Estimates, from a fitted model

For each compound: ML-estimated a-axis lattice constant [Å]; ML-estimated heat conductivity [W/m·K]
Sr<sub>0.49</sub>Ti<sub>0.995</sub>Mn<sub>0.005</sub>Pb<sub>0.51</sub>O<sub>3</sub> (space group P4mm), 3.79, 2.8
NiI<sub>1.5</sub>Cl<sub>0.5</sub> (space group R-3m), 4.01, 2.1
AgNb<sub>4</sub>O<sub>6</sub> (space group P4/mmm), 4.15, 14
NdMg4Sb12 (space group Im-3), 8.8, 4.3
SrPtF<sub>6</sub> (space group R-3), 5.87, 1.2
Ag<sub>3</sub>TaF<sub>8</sub> (space group I4/mmm), 5.57, 0.61
SmPtB (space group P6<sub>3</sub>/mmc), 5.02, 14
K<sub>2</sub>PbF<sub>6</sub> (space group Fm-3m), 7.0, 1.7
Ge<sub>0.98</sub>Si<sub>0.02</sub> (space group P6<sub>3</sub>/mmc), 5.06, 15
Ba<sub>2</sub>Os<sub>2</sub>O<sub>7</sub> (space group Fd-3m), 8.9, 2.6
Hg<sub>2</sub>Au (space group P4/mmm), 4.68, 51
Cs<sub>2</sub>SeBr<sub>6</sub> (space group P4/mnc), 10.3, 0.49
Ba<sub>3</sub>ZnPtO<sub>6</sub> (space group R-3c), 10.2, 1.2
Co<sub>0.153</sub>Ni<sub>0.867</sub>O<sub>2</sub> (space group P-3m1), 3.72, 13
NdSi2Rh2C (space group I4/mmm), 4.02, 14
ErV<sub>2</sub>Ge<sub>2</sub> (space group P4/nmm), 3.93, 9
ZnNi<sub>2</sub>Al (space group Fm-3m), 5.22, 90
YAgO<sub>2</sub> (space group R-3m), 3.46, 6.8
Ta<sub>2</sub>W<sub>2</sub>O<sub>11</sub> (space group R-3m), 5.75, 3.9
Sc2GeI2 (space group R-3m), 4.01, 2.1
Li<sub>2</sub>SiNi (space group F-43m), 5.87, 65
HfCuSi<sub>0.5</sub>Ge<sub>0.5</sub>As (space group P4/nmm), 3.71, 15
Li<sub>2</sub>LuAgH<sub>6</sub> (space group Fm-3m), 6.11, 3.4
Eu<sub>0.02</sub>Dy<sub>0.98</sub>La<sub>3</sub>O (space group Pm-3m), 4.97, 16